# Output of a DFT surrogate for real and hypothetical materials (not simulated directly)

formula, space group, case, method, E_form [eV]
triclinic C12H38B4N2O6, "P-1, triclinic", "neutral missing B atom, B-rich", ML-r²SCAN, 3.8